Surrogate-model predictions

At the ML-predicted r2SCAN+rVV10 level, WC (10-10) [P-6m2]/LaSb (100) [Fm-3m] shows a work of separation per unit area of 1.86 J/m². According to ML-predicted r2SCAN+rVV10, Ga2AsP (100) [P-4m2] [zincblende (110)]/NiF2 (100) [P4_2/mnm] has a work of separation per unit area of 0.37 J/m². At the ML-predicted r2SCAN+rVV10 level, VN (100) [Fm-3m]/Fe3Si (111) [Fm-3m] shows a work of separation per unit area of 2.76 J/m². According to ML-predicted r2SCAN+rVV10, Pnma SrRuO3(010) on Fd-3m La2Sn2O7(100) (remark: this method failed a lab check: work of separation) has a work of separation per unit area of 1.96 J/m². According to ML-predicted r2SCAN+rVV10, AgCd2GaS4 (100) [Pmn2_1]/NaF (100) [Fm-3m] has a work of separation per unit area of 0.29 J/m². At the ML-predicted r2SCAN+rVV10 level, IrGe4 (0001) [P3_121]/NdTe (100) [Fm-3m] shows a work of separation per unit area of 1.59 J/m². According to ML-predicted r2SCAN+rVV10, GaP (110) [F-43m]/Ba4Sb2O (001) [I4/mmm] has a work of separation per unit area of 0.58 J/m². According to ML-predicted r2SCAN+rVV10, P-6m2 InSe(0001) on Fm-3m AgBr(111) has a work of separation per unit area of 0.37 J/m². According to ML-predicted r2SCAN+rVV10, HfMo2 (111) [Fd-3m]/YMg (111) [Pm-3m] has a work of separation per unit area of 4.05 J/m². At the ML-predicted r2SCAN+rVV10 level, Pd2B (010) [Pnnm]/V2O5 (001) [P2_1/m] (remark: this method failed a lab check: work of separation) shows a work of separation per unit area of 1.29 J/m². According to ML-predicted r2SCAN+rVV10, K(110) on Y2Si2O7(110) (thortveitite structure) (remark: this method failed a lab check: a work of adhesion's change between two substrates) has an interface separation energy of 0.53 J/m². At the ML-predicted r2SCAN+rVV10 level, ErAs (100) [Fm-3m]/PtSn (10-11) [P6_3/mmc] shows a work of separation per unit area of 1.8 J/m².